Surrogate-model predictions

FeNi3(111) (Pm-3m)/rhodium trifluoride (0001) (R-3c) junction
functional: surrogate r2SCAN+rVV10
remark: this method failed a lab check: work of separation
W_sep: 2.2 J m-2